# Neural-network predictions for real and hypothetical materials

| Compound | Space group | System | Method | Result |
|---|---|---|---|---|
| zinc cadmium sulfide ZnCd₃S₄ | P4̄3m | (100) surface plane | ML-r2SCAN | average surface stress (fxx + fyy)/2 (positive in tension) -0.21 N/m |
| cesium manganese cobalt sulfide Cs₃MnCo₃S₈ | R3̄m | - | ML-r2SCAN shifted to the HSE06 gap | RI at 589 nm 3.34 |
| iron aluminum molybdenum oxide Fe₂AlMoO₆ | R3 | - | ML-r2SCAN+U | transverse sound velocity 4.13 km/s |
| strontium indium phosphide Sr₃InP₃ | Cmce | evaluated at temperature T = 300 K | ML-r2SCAN+rVV10 | thermal diffusivity due to phonons 1.48 mm²/s |